Machine-learning estimates, not calculations

We ran estimated r²SCAN+rVV10 on the fcc Ag(100)/cubic ZrOS(100) interface (remark: this method failed a lab check: work of separation) and found that its work of separation per unit area is 1.21 J/m².
When the tetragonal TaP(001)/CsCl-type LiTl(110) interface is calculated with estimated r²SCAN+rVV10, the work of separation per unit area is 2.63 J/m².